# ML estimates for known or invented materials (not simulated directly)

- Y2Zn6Al (I-43m): ML-r²SCAN ρ(300 K) 29.2 micro-ohm cm
- CuFeSnF₆ (P2₁/c, no. 14): ML-r2SCAN+U (remark: without LO-TO splitting) maximum zone-center phonon frequency (no LO-TO splitting) 479 cm-1
- NiPd₇ (I4/mmm, no. 139), (1 1 4) surface: ML-r²SCAN work function φ 5.04 eV
- TiTaWRh (P4mm), (110) surface: ML-r²SCAN work function φ 4.58 eV
- Sr₆CaHf(AlO₃)₆ (R3̄, no. 148): ML-r²SCAN static relative permittivity 12.9
- Ga₂CN (P6₃/mmc, no. 194): ML-r²SCAN shear elastic modulus 84 GPa
- Rh₄Co₅ (Pm, no. 6), (0 0 1) surface: ML-RPBE H adsorption energy (RPBE) -0.39 eV
- BaSrPd₂In₂ (R3̄m, no. 166): ML-r²SCAN E_f -0.64 eV per atom